Surrogate-model predictions

| Compound | Symmetry | Case | Functional | Remark | Result |
|---|---|---|---|---|---|
| crystalline InGaZnO4, with Ga and Zn ordered in rows | - | Na_Ga-Te_O complex | surrogate HSE06 | - | binding energy (positive if they attract) (Na_Ga(0) + Te_O(+2) → Na_Ga–Te_O(+2)) 3.68 eV |
| GaAs | - | complex formed by an interstitial vanadium atom and a vacancy on the Ga sublattice | ML-HSE06 | - | binding energy for V(Ga) (q = -2) + vanadium(i) (q = +1) ⇌ (V(Ga)-vanadium(i)) (q = -1) (positive = bound) 2.33 eV |
| zircon-type HfSiO4 | - | Ag-on-Si substitution paired with Cd occupying one Si site at nearest-neighbour distance | estimated HSE06 | shallow levels aren't counted | position of the -3/-4 level above the VBM 2.87 eV |
| wurtzite GaN | P63mc | strontium in place of one gallium atom beside substitutional boron on the gallium sublattice | estimated HSE06 | - | binding energy (positive if they attract) (Fermi level at mid-gap) 0.61 eV |
| α-quartz SiO2 | P3221 | N on O's site next to interstitial vanadium (V, which isn't a vacancy) | surrogate hybrid DFT (HSE06) | - | binding energy (positive if they attract) (N_O(-1) + vanadium_i(-1) → N_O–vanadium_i(-2)) -0.3 eV |
| ceria (CeO2) | - | first-neighbour pair formed by the Nb-on-Ce substitution and N occupying one O site | ML-predicted HSE06 | shallow levels aren't counted | ε(+5/+4) above the valence band maximum 1.21 eV |
| germanium | - | Fe interstitial paired with Be at an interstitial site at nearest-neighbour distance | ML-predicted HSE06 | - | binding energy (Fermi level at the conduction band's bottom) 0.66 eV |
| rutile TiO2 | - | nearest-neighbor pair of Y at a Ti site and C on the O site | estimated HSE06 | shallow levels aren't counted | 0/-1 ionization level above the VBM 2.7 eV |
| diamond cubic Si | - | Pd on Si's site next to S on Si's site | surrogate HSE06 | - | stabilization energy of the pair in Pd_Si(-1) + S_Si(+1) → Pd_Si–S_Si(0) 1.72 eV |
| cubic diamond (C) | - | Ge at a site normally held by C as a nearest neighbour of a single C vacancy | ML-predicted HSE06 | shallow levels aren't counted | transition level above valence band (0/-1) 1.85 eV |
| zircon-type ZrSiO4 | - | Ga on Zr's site next to In on Zr's site | ML-estimated HSE06 | - | Fermi-level-dependent binding energy at the valence band's top 0.36 eV |
| hexagonal La2O3 | P-3m1 | Si on La's site next to interstitial H | estimated HSE06 | - | binding energy, neutral complex from neutral partners 4.11 eV |
| monoclinic ZrO2 | P21/c | Cu atom occupying a Zr site paired with In in place of one Zr atom | ML-estimated HSE06 | - | binding energy (positive if they attract) (Cu_Zr(-1) + In_Zr(-1) → Cu_Zr–In_Zr(-2)) 0.19 eV |
| wurtzite BeO | P63mc | Si-on-Be substitution directly beside Ti at a site normally held by Be | ML-predicted HSE06 | - | energy gain upon Si_Be(-2) + Ti_Be(-2) → Si_Be–Ti_Be(-4) 0.97 eV |
| wurtzite AlN | P63mc | nearest-neighbor pair of Sc on the Al site and a P_Al substitution | surrogate HSE06 | shallow levels aren't counted | 0/-2 level relative to the VBM 4.88 eV |
| Au | - | P_Au-V_Au pair, fcc | surrogate r2SCAN | - | kinetic barrier to long-range diffusion 0.27 eV |